Estimates for ideal, clean interfaces

- Ir(100) [Fm3̄m]/Cu₂CdSnS₄(001) [I4̄2m]: ML-estimated r²SCAN+rVV10 (remark: this method failed a lab check: work of separation) work of separation 2.51 J/m²
- Be(0001) deposited on Mo-terminated Mo₂B(001): ML-estimated r²SCAN+rVV10 (remark: this method has passed no lab check, and failed one on pairs that react) work of separation 4.58 J/m²